Surrogate-model predictions

1. wurtzite AlN (P63mc), Be_Al-La_Al complex: surrogate HSE06 charge-neutral pair binding energy 0.74 eV
2. alpha-Al2O3 (R-3c), F on the O site next to a Be_i interstitial: ML-predicted HSE06 (remark: shallow levels aren't counted) +1/-1 thermodynamic level (from VBM) 7.11 eV
3. SiC, interstitial Cr, q = +2, 4H: ML-predicted HSE06 energy barrier for diffusion (excluding formation) 3.33 eV
4. crystalline InGaZnO4, with Ga and Zn ordered in rows, Br on O's site next to Si on Ga's site: surrogate HSE06 neutral binding energy -0.6 eV